- Cu4GeP8 [I4_1/a, No. 88], migration of the copper interstitial, ion charge: 2, path: the easiest: ML-r2SCAN on a learned potential's paths migration barrier 0.52 eV
- Sc-Ir-Zn compound Sc5Ir4Zn [P4/mmm, No. 123], migration of the zinc interstitial, path: the easiest: ML-r2SCAN on a learned potential's paths migration barrier 0.51 eV
- CuHfO3 (copper hafnium oxide) [P6_3mc, No. 186], migration of the oxygen vacancy, ion charge: -2, path: the easiest: ML-HSE06 on a learned potential's paths migration barrier 0.61 eV
- GaAlP2 (gallium aluminum phosphide) [P-4m2, No. 115], migration of the aluminum vacancy, ion charge: 3, path: the easiest: ML-r2SCAN+rVV10 on a learned potential's paths migration barrier 1.88 eV
- CuAgSiTe3 [Cc, No. 9], migration of the silver vacancy, ion charge: 1, path: the easiest: ML-r2SCAN on a learned potential's paths migration barrier 0.51 eV
- Ni2PO4F [C2/c, No. 15], migration of the fluorine interstitial, ion charge: -1, path: the easiest: ML-r2SCAN on a learned potential's paths migration barrier 0.22 eV
- Fr2Bi2S3O9F2 [Cm, No. 8], migration of the fluorine vacancy, ion charge: -1, path: the easiest: ML-r2SCAN on a learned potential's paths migration barrier 0.49 eV
- Os2CAs [P6_3/mmc, No. 194], migration of the osmium vacancy, path: the easiest: ML-r2SCAN on a learned potential's paths migration barrier 3.04 eV
- Ca-Pd-Ag compound Ca6Pd5Ag [Cmmm, No. 65], migration of the silver vacancy, path: the easiest: ML-r2SCAN on a learned potential's paths migration barrier 1.12 eV
- CdSe [P63mc], Se migration by the vacancy mechanism, charge: -2, path: the easiest: ML-HSE06 on a learned potential's paths migration barrier 1.09 eV
- ScSi2 (scandium silicide) [P6_222, No. 180], migration of the silicon interstitial, path: the easiest: ML-r2SCAN on a learned potential's paths migration barrier 0.29 eV
- KHgF3 (potassium mercury fluoride) [Pm-3m, No. 221], migration of the fluorine vacancy, ion charge: -1, path: the easiest: ML-r2SCAN on a learned potential's paths migration barrier 0.12 eV
- La4As2O4S5 [P1, No. 1], migration of the oxygen vacancy, ion charge: -2, path: the easiest: ML-r2SCAN on a learned potential's paths migration barrier 0.77 eV
- Bi2O2Te [I4/mmm, No. 139], migration of the oxygen vacancy, ion charge: -2, path: the easiest: ML-r2SCAN on a learned potential's paths migration barrier 0.45 eV
- Sr-Ni compound Sr4Ni [Cmce, No. 64], migration of the nickel vacancy, path: the easiest: ML-r2SCAN on a learned potential's paths migration barrier 1.10 eV
- Ga2RuO5 [P2/m], Ru migration by the vacancy mechanism, charge: 2, path: the easiest: ML-r2SCAN on a learned potential's paths migration barrier 2.52 eV
- TeSe2 [P3m1, No. 156], migration of the selenium interstitial, path: the easiest: ML-HSE06 on a learned potential's paths migration barrier 0.37 eV
- ZrCrN (zirconium chromium nitride) [I4/mmm, No. 139], migration of the nitrogen vacancy, path: the easiest: ML-r2SCAN on a learned potential's paths migration barrier 2.69 eV
- Sr3UN4 [P2/c], U migration by the interstitial mechanism, charge: 3, path: the easiest: ML-r2SCAN on a learned potential's paths migration barrier 1.54 eV
- Y2SrNa2Se2O11 [P3, No. 143], migration of the oxygen vacancy, ion charge: -2, path: the easiest: ML-r2SCAN on a learned potential's paths migration barrier 0.81 eV
- SrGe4O9 [P321, No. 150], migration of the strontium interstitial, ion charge: 2, path: the easiest: ML-r2SCAN on a learned potential's paths migration barrier 0.99 eV
- Ta2Co6B (tantalum cobalt boride) [Fm-3m, No. 225], migration of the cobalt vacancy, path: the easiest: ML-r2SCAN on a learned potential's paths migration barrier 1.98 eV
- HgAg2SiSe2S2 [C2, No. 5], migration of the silver vacancy, ion charge: 1, path: the easiest: ML-HSE06 on a learned potential's paths migration barrier 0.34 eV
- Y-Ni-Cu compound Y6NiCu [P-31c, No. 163], migration of the yttrium interstitial, path: the easiest: ML-r2SCAN on a learned potential's paths migration barrier 0.42 eV
- RaGeO3 [P4mm, No. 99], migration of the radium interstitial, ion charge: 2, path: the easiest: ML-r2SCAN on a learned potential's paths migration barrier 0.45 eV
- TaB2 (tantalum boride) [P6/mmm, No. 191], migration of the boron vacancy, path: the easiest: ML-r2SCAN on a learned potential's paths migration barrier 1.44 eV
- Rb3GdSb2O6 [P-3m1], Rb migration by the vacancy mechanism, charge: 2, path: the easiest: ML-r2SCAN on a learned potential's paths migration barrier 0.79 eV
- BaCu2SnS4 (barium copper tin sulfide) [C2, No. 5], migration of the tin interstitial, ion charge: 1, path: the easiest: ML-r2SCAN on a learned potential's paths migration barrier 0.52 eV
- Ni9O14 [P-1], O migration by the vacancy mechanism, charge: -2, path: the easiest: ML-r2SCAN on a learned potential's paths migration barrier 1.44 eV
- Mg2Ga2SiPPt6 [R-3m, No. 166], migration of the platinum vacancy, path: the easiest: ML-r2SCAN on a learned potential's paths migration barrier 1.54 eV
- MgI2 (magnesium iodide) [R-3m, No. 166], migration of the magnesium vacancy, ion charge: 2, path: the easiest: ML-HSE06 on a learned potential's paths migration barrier 0.77 eV
- SrSi2O5 [P-1, No. 2], migration of the strontium vacancy, ion charge: 2, path: the easiest: ML-r2SCAN on a learned potential's paths migration barrier 3.06 eV